crystal	symmetry	system	method	result
Ag2 Al1 B1 O4	P2<sub>1</sub>/c	(011) face	ML-r2SCAN+rVV10	surface energy γ 0.8 J/m²
half-Heusler NbFeSb(110) on top of cubic In<sub>2</sub>O<sub>3</sub>(110)	-	-	ML-r2SCAN+rVV10 with HSE06 band edges	valence-band edge of NbFeSb above that of In<sub>2</sub>O<sub>3</sub> 2.5 eV
Ba6 In2 Zn1	Fmmm	(021) face	ML-r2SCAN+rVV10	WF 2.5 eV
Cu1 Hg1 In1 Te3	I-42d	-	ML-r2SCAN meta-GGA	m<sub>h</sub>* 0.5 m_e